Surrogate-model predictions for known or invented materials (not first-principles results).

With ML-DFT-r2SCAN, we obtain for AlGaN2(000-1) covered by CoAl an interface energy of 1.55 J/m².

With ML-DFT-r2SCAN, we obtain for GaN(10-10) covered by FeZn13 an interface energy of 1.36 J/m².

Calculations on F-terminated diamond(001) covered by Gd3Si5 with ML-DFT-r2SCAN yield an interface energy of -2.94 J/m².

With ML-DFT-r2SCAN, we obtain for In2AsP(110) covered by NbSn2 an interface energy of 0.81 J/m².

With ML-DFT-r2SCAN, we obtain for Si(111) covered by CuAl, with segregated Y an interface energy of 0.51 J/m².

Calculations on c-BN(110) covered by Mg5Ga2 with ML-DFT-r2SCAN yield an interface energy of 3.24 J/m².

With ML-DFT-r2SCAN, we obtain for GaN(0001) covered by V3Sn an interface energy of 0.75 J/m².

Calculations on Pd3P on CdTe(001) with ML-DFT-r2SCAN yield an interface energy of 0.63 J/m².

With ML-DFT-r2SCAN, we obtain for SiGe(110) covered by RhSi an interface energy of 1.21 J/m².

Calculations on Lu5Si3 on β-Ga2O3(001) with ML-DFT-r2SCAN yield an interface energy of -4.23 J/m².

Calculations on ScRe2 on β-Ga2O3(100) with ML-DFT-r2SCAN yield an interface energy of -2.67 J/m².

With ML-DFT-r2SCAN, we obtain for CdSe(10-10) covered by NbAl3 an interface energy of 1.04 J/m².

Calculations on ZnSe(110) covered by YCu2 with ML-DFT-r2SCAN yield an interface energy of -1.13 J/m².

Calculations on BP(001) covered by Zr5Ge3 with ML-DFT-r2SCAN yield an interface energy of 0.95 J/m².

With ML-DFT-r2SCAN, we obtain for diamond(110) covered by VRh an interface energy of 3.44 J/m².

With ML-DFT-r2SCAN, we obtain for AlGaN2(10-10) covered by PdH an interface energy of 0.97 J/m².

With ML-DFT-r2SCAN, we obtain for Ta2Co on AlGaSb2(110) an interface energy of 0.83 J/m².

Calculations on β-Ga2O3(-201) covered by SnP3 with ML-DFT-r2SCAN yield an interface energy of 0.87 J/m².

Calculations on Hf2Ni on BAs(001) with ML-DFT-r2SCAN yield an interface energy of 0.26 J/m².

With ML-DFT-r2SCAN, we obtain for VN on In2AsP(110) an interface energy of 0.95 J/m².

With ML-DFT-r2SCAN, we obtain for ZnTe(110) covered by LaZn4 an interface energy of 0.01 J/m².

With ML-DFT-r2SCAN, we obtain for AlGaN2(000-1) covered by Zr3Au an interface energy of -0.61 J/m².

Calculations on AlGaN2(10-10) covered by Cr with ML-DFT-r2SCAN yield an interface energy of 2.52 J/m².

Calculations on AlN(10-10) covered by HfSi with ML-DFT-r2SCAN yield an interface energy of 2.28 J/m².